Rough figures, taken from calculations and perturbed at random.

Estimated migration energy in the (0 1 0) plane for He_i migration in ordered ferroelectric Hf0.5Zr0.5O2 (q = 0) (approximate r2SCAN): 1.05 eV.
Question: For the phosphorus dopant replacing silicon at film site 12, next to 4 Ti and 4 Si atoms, in sample 1 of an amorphous Ti0.33Si0.67 contact to silicon, what is the segregation energy E_seg from the bulk in approximate r2SCAN (VASP, relaxed, k points: 4)? Answer: -0.79 eV.
Based on approximate HSE06, the complex binding energy for neutral pair from neutral constituents (isolated defects minus complex) for a vacancy–vacancy defect pair (V_Al–V_O) in rhombohedral perovskite LaAlO3 is estimated at about 6.7 eV.
This section concerns the Rh Σ19(331) grain boundary co-doped with S in interstitial position 1 and N on the roomy Rh site, whose energy of segregation per defect in approximate r2SCAN (VASP, on a learned potential's structure, cutoff ev: 450, mesh ang: 32, semicore: True) is -0.97 eV.
Within approximate r2SCAN, the (-/4-) level relative to the valence band maximum for a vacancy on the Si sublattice (V_Si) in tetragonal ZrSiO4 (#141) (remark: the host may rearrange around v_Si(-1); v_Si can rearrange into a lower defect) comes to about 2.5 eV.
This section concerns a B–B defect pair (B_C–B_C) in 3C-SiC, whose complex binding energy for (B_C-B_C)′ from B_C′ + B_C^× (isolated defects minus complex) in approximate r2SCAN is 0.32 eV.
Checked the approximate HSE06 metastable (2-/3-) level relative to the valence band maximum for a vacancy on the Zr sublattice (V_Zr) in tetragonal ZrSiO4 (#141) and got 2.3 eV.
We consider O in an interfacial interstitial site of the Ge-on-Si(111) heterostructure (sheet concentration of 1.95×10¹⁴ atoms/cm²), for which the approximate HSE06 energy change on moving from the main interface site to an interstitial site in the interface is about -0.01 eV.
For reference, the approximate r2SCAN unrelaxed W_sep for the a-ZrO2–crystalline Ta3Ru interface, interfacial oxygen 4.5 nm⁻² (remark: a learned potential made the glass) is 2.95 J/m^2.
In the case of substitutional Fe on the Al or Ga site at the Al0.25Ga0.75N/GaN(0001) heterointerface (sheet concentration of 2.85×10¹⁴ atoms/cm²), the energy of segregation to the interface from within Al0.25Ga0.75N from approximate HSE06 is about -0.06 eV.
For reference, the approximate r2SCAN E_b (solute–vacancy, positive = attractive) for Nb migration by the vacancy mechanism in Ru (P63/mmc, hcp, on Ru's site, paired with a vacancy of Ru) is 0.21 eV.
Here the metastable (+/0) level relative to the valence band maximum for C at the O position (C_O) in hexagonal La2O3 is given by approximate PBE0 as 3.50 eV.
